Properties predicted by machine learning (not calculations).

According to ML-r2SCAN with hybrid band edges, the a-Er$_{0.6}$Sc$_{0.4}$O$_{1.5}$–GaN interface (remark: a learned potential made the glass; this method failed a lab check; 4f levels left out) has a CBM of Er$_{0.6}$Sc$_{0.4}$O$_{1.5}$ relative to GaN of 1.51 eV.

At the ML-r2SCAN with hybrid band edges level, the a-Ti$_{0.6}$Lu$_{0.4}$O$_{1.8}$–GaN interface (remark: a learned potential made the glass; this method failed a lab check) shows a CBM of Ti$_{0.6}$Lu$_{0.4}$O$_{1.8}$ relative to GaN of 0.90 eV.

At the ML-r2SCAN with hybrid band edges level, amorphous Y0.8In0.2O1.5 on 4H-SiC (remark: a learned potential made the glass; this method failed a lab check) shows a CBM of Y$_{0.8}$In$_{0.2}$O$_{1.5}$ relative to 4H-SiC of -0.79 eV.

According to ML-r2SCAN with hybrid band edges, the a-Sm$_{0.7}$Ta$_{0.3}$O$_{1.8}$–4H-SiC interface (remark: a learned potential made the glass; this method failed a lab check; 4f levels left out) has a CBM of Sm$_{0.7}$Ta$_{0.3}$O$_{1.8}$ relative to 4H-SiC of 0.19 eV.